Estimated by a model fitted to DFT

Fm-3m Ag (111) on top of Pmmn TaNi3 (100) by ML-r2SCAN+rVV10 -> W_sep 3 J/m^2